# ML estimates for materials that may not exist (not simulated directly)

We ran ML-r2SCAN on Ni3La on amorphous HfO2 (remark: a learned potential made the glass; this method failed a lab check) and found that its gate electrode EWF is 3.5 eV.